Task: estimate the ML-hybrid DFT (HSE06) result for C18H16O4 (space group P-1).
Answer: high-frequency dielectric constant ε∞ 2.96

Q: What does ML-DFT (r2SCAN) give for CuLa3Pd4 (space group I4/mmm)?
A: The rigidity modulus is 18.7 GPa.

Q: What does ML-r2SCAN+rVV10 with HSE06 band edges give for cubic calcium fluoride (110)/monoclinic arsenic triselenide (010)?
A: The valence-band offset (film minus the substrate) is -3.52 eV.

Task: estimate the ML-r2SCAN+D3 result for a-Se-Sb-Te (37 at.% Sb and 20 at.% Te, balance Se) (remark: a learned potential made the glass).
Answer: ΔEf -0.12 eV atom⁻¹

Task: estimate the ML-DFT (PBEsol) result for the (11-20) surface plane of Zn2RuAl3 (space group P63/mmc).
Answer: vacuum work function 4.35 eV

Q: What does ML-DFT (r2SCAN) give for BaMg6MnGa2Ir2 (space group I4mm)?
A: The bulk modulus is 55 GPa.

Q: What does ML-r2SCAN+rVV10 give for the TaS2Br2 bilayer (space group No. 12) (remark: this method failed a lab check)?
A: The separation work is 0.224 J m-2.

Q: What does ML-r2SCAN+U give for Al2W3O12 (space group P-31m)?
A: The estimated band gap Eg is 4.98 eV.

Task: estimate the ML-r2SCAN with HSE06 band edges result for MoPt2Si3/AlGaAs2 (110) (remark: this method failed a lab check).
Answer: φBn 1.00 eV

Q: What does ML-r2SCAN+U give for TlAlSiO4 (space group P63)?
A: The estimated band gap Eg is 4.53 eV.

Q: What does ML-DFT (r2SCAN) give for the (113) surface plane of TaVPt6 (space group P4/mmm)?
A: The vacuum work function is 5.01 eV.

Q: What does ML-r2SCAN with hybrid band edges give for 4H-SiC covered by a-Si0.8La0.2O1.16N0.5 (remark: a learned potential made the glass; this method failed a lab check)?
A: The conduction-band offset (insulator minus the semiconductor) is 2.10 eV.

Q: What does ML-DFT (r2SCAN) give for the (110) surface plane of SiO2 (space group Im-3m)?
A: The ionization potential is 8.30 eV.

Q: What does ML-r2SCAN+rVV10 give for the vanadium (100)/1L-GaS contact?
A: The unrelaxed work of adhesion is 6.31 J m-2.

Q: What does ML-r2SCAN+rVV10 give for antifluorite potassium telluride (110)/monoclinic HgCdO2 (100) (remark: this method failed a lab check)?
A: The interface separation energy is 0.65 J m-2.

Task: estimate the ML-DFT (r2SCAN) result for PdN2F2 (space group C2/m) (T = 300 K).
Answer: lattice contribution to thermal conductivity in the isotopically pure limit 3.5 W/(m·K)

Q: What does ML-r2SCAN+rVV10 give for the (110) surface plane of CaCdSe2 (space group I-42d)?
A: The ionization potential is 5.86 eV.

Q: What does ML-r2SCAN+rVV10 give for hexagonal nickel arsenide (10-10)/D03 triiron silicide (111) (remark: this method failed a lab check)?
A: The interface separation energy is 3.22 J m-2.

Task: estimate the ML-hybrid DFT (HSE06) result for Ba5Gd8Sr4O21 (space group I4/m).
Answer: estimated band gap Eg 4.58 eV

Q: What does ML-r2SCAN+rVV10 give for amorphous Sb33Ge15S52 (remark: a learned potential made the glass)?
A: The energy of formation is -0.17 eV atom⁻¹.

Task: estimate the ML-hybrid DFT (HSE06) result for the Ta self-interstitial in Ag3TaTe4 (space group P-43m) (remark: further charges may be stable).
Answer: ε(+1/0) − Ev 0.99 eV

Q: What does ML-hybrid DFT (HSE06) give for amorphous silicon scandium oxide (Si0.83Sc0.17O1.915) (remark: a learned potential made the glass)?
A: The estimated Eg (with band tails) is 5.84 eV.

Q: What does ML-DFT (r2SCAN) give for Ba3Zr4CoSn4Au5 (space group Cm)?
A: The free-carrier plasma frequency is 1.43 eV.

Q: What does ML-r2SCAN+rVV10 give for the (100) surface plane of argyrodite-type Ag8TiS6 (from the bulk band edges)?
A: The ionization potential is 5.81 eV.

Task: estimate the ML-DFT (r2SCAN) result for CuZn2GaTe4 (space group Pc).
Answer: r2SCAN high-frequency relative permittivity 9.4

Q: What does an ML model of a dielectric-dependent hybrid + spin-orbit coupling give for a LaLuxY1−xO3 (x = 0.75)/barium titanate heterostructure on a (001) PrScO3 substrate (remark: this method failed a lab check)?
A: The valence-band offset (first layer minus the second layer) is 0.10 eV.

Task: estimate the ML-hybrid DFT (HSE06) result for a-Se-Sb (32 at.% Sb, balance Se) (remark: a learned potential made the glass).
Answer: estimated band gap excluding tail states 1.43 eV

Task: estimate the ML-r2SCAN+rVV10 result for a neutral Br vacancy in Li4Ca2SbTe2Br (space group P3m1) (Br-rich).
Answer: energy of formation 4.26 eV

Q: What does ML-r2SCAN+rVV10 give for the In–Cl exchange defect in In3Cl4 (space group R-3m) (charge: 0)?
A: The formation energy of a pair of neighbouring anti-site defects is 1.84 eV.

Task: estimate the ML-DFT (r2SCAN) result for Cs6Sm2Sc8MnO20 (space group P-1) (at 300 K).
Answer: lattice contribution to thermal conductivity in the isotopically pure limit 3.3 W/(m·K)

Task: estimate the ML-r2SCAN+rVV10 with HSE06 band edges result for P-4m2 AlGaAs2(112) [zincblende (110)] on I41/a BaMoO4(101).
Answer: valence-band offset (film minus the substrate) 3.31 eV

Q: What does ML-DFT (r2SCAN) give for Ca3P6S6N8 (space group P-3)?
A: The static dielectric constant κ is 15.6.